# Properties predicted by machine learning for real and hypothetical materials (not simulated directly)

ML-r2SCAN run on TlCaSbO5 in C2/c, No. 15 finished: enthalpy of formation = -1.8 eV per atom
ML-r2SCAN+rVV10 run on CsCaAsS4 in P21/m, No. 11 finished: electron band mass = 0.9 m_0
ML-r2SCAN+rVV10 run on Fr4YPo2Te8Pd7 in C2 finished: estimated Eg = 0.0 eV
ML-HSE06 run on AgBiCo2F8 in Cmmm, No. 65 finished: clamped-ion dielectric permittivity ε(∞) = 2.6